ML-r²SCAN+rVV10 shifted to the HSE06 gap gives RbBiF4 (space group C2/c) a Abbe number of 42.9.